formula	method	remark	result
amorphous Nb2O5 on Ge7Sn	ML-r2SCAN with hybrid band edges	a learned potential made the glass; this method failed a lab check	conduction band discontinuity (Nb2O5 relative to Ge7Sn) 1.35 eV
amorphous Ca0.6Hf0.4O1.02N0.25/GaN	ML-r2SCAN with hybrid band edges	a learned potential made the glass; this method failed a lab check	conduction band discontinuity (Ca0.6Hf0.4O1.02N0.25 relative to GaN) 1.30 eV
amorphous Y1O1.29N0.14 on GaN	ML-r2SCAN with hybrid band edges	a learned potential made the glass; this method failed a lab check	conduction band discontinuity (Y1O1.29N0.14 relative to GaN) 1.22 eV
amorphous Ti0.8Tm0.2O1.9 on monolayer MoS2	ML-r2SCAN with hybrid band edges	a learned potential made the glass; this method failed a lab check; 4f levels left out	conduction band discontinuity (Ti0.8Tm0.2O1.9 relative to MoS2) 0.83 eV